Crystal  Theory  Remark  Electron barrier [eV]
Si (100)–PtSn interface  ML-r2SCAN with HSE06 band edges  this method failed a lab check  0.70
Er3Si5 on 6H-SiC(000-1)  ML-r2SCAN with HSE06 band edges  this method failed a lab check; 4f levels left out  1.74
N-terminated diamond (100)–HfGe interface  ML-r2SCAN with HSE06 band edges  this method failed a lab check  3.38
ZrH on Si(111), with segregated Er  ML-r2SCAN with HSE06 band edges  this method failed a lab check; 4f levels left out  0.23